README: all listed values are machine-learned estimates of what the stated method would give and should not be cited as calculations or measurements. Some random noise has been added.

For the Mo-Mn pair (Mo_Ge–Mnᵢ) in diamond-cubic germanium (Fd3̄m), ML-predicted HSE06 gives the binding energy (positive if they attract) (between neutral defects) as 2.1 eV.
In ML-predicted HSE06, the pairing energy (neutral pair from neutral constituents, > 0 is attractive) associated with an In–Sn defect pair (InGe–SnGe) in zinc blende SiGe (F-43m, an ordered alloy) is 0.14 eV.
With the ML-predicted HSE06 functional, the total complex binding energy (summed formation energies of the neutral constituents minus that of the neutral cluster) for a vacancy decorated with two As and two B on adjacent substitutional sites in Si-I works out to 5.0 eV.
ML-predicted HSE06 | the defect in diamond cubic Si (Fd-3m) made by adding one H atom in an interstitial position to a vacancy whose nearest neighbours include two Al (remark: all defects neutral) | stepwise interstitial binding energy | 2.2 eV
If ML-predicted HSE06 is used for an interstitial Fe atom attached to a vacancy with four B on neighbouring lattice sites in silicon (Si), the resulting sequential binding energy (energy with which the preformed neutral cluster holds one further neutral interstitial) is 2.1 eV.
For the pair binding energy for neutral defects (isolated defects minus complex) for the O_Si-Nb_i complex in zinc-blende SiGe (F-43m, atomically ordered alloy), the ML-predicted HSE06 value is about 2.6 eV.
